Machine-learning estimates, not calculations

Crystal & Symmetry & System & Method & Binding energy (positive if they attract) (F_i(-1) + N_i(+1) → F_i–N_i(0)) [eV] \\
\hline
monoclinic HfO2 & P21/c & complex of interstitial F and an extra N atom between lattice sites at nearest-neighbour separation & ML-estimated HSE06 & 1.02 \\